Compound & Symmetry & Theory & −ε$_{1}$/ε$_{2}$ at 633 nm \\
\hline
Ti4AlB4 & Immm & ML-r2SCAN & 0.0 \\